These calculated values have been blurred a little, so none is exact

When the Y-H pair (Y_Hf–H_i) in monoclinic hafnium oxide (P2_1/c) is calculated with approximate HSE06, the pair binding energy (positive = bound) for (Y_Hf–H_i)[+] from Y_Hf[0] + H_i[+] is 0.52 eV. We ran approximate HSE06 on Ca on Zr's site next to La on Zr's site in monoclinic ZrO2 (P21/c) (remark: the host may rearrange around Ca_Zr–La_Zr(0); the host may rearrange around Ca_Zr(0)) and found that its pair binding energy (positive = bound) for (Ca_Zr–La_Zr)[0] from Ca_Zr[0] + La_Zr[0] is 0.1 eV. We ran approximate HSE06 on the B-Fe pair (BGa–FeGa) in wurtzite gallium nitride and found that its pair binding energy (positive = bound) for neutral pair from neutral constituents is 0.34 eV. We ran approximate HSE06 on the F-Ge pair (FC–GeSi) in 4H-silicon carbide and found that its pair binding energy (positive = bound) for p-type limit, EF = Ev is 0.3 eV. We ran approximate HSE06 on Ge on Al's site next to Ge on Al's site in α-Al2O3 (R-3c) and found that its pair binding energy (positive = bound) for (Ge_Al–Ge_Al)[2-] from Ge_Al[-] + Ge_Al[-] is 0.04 eV.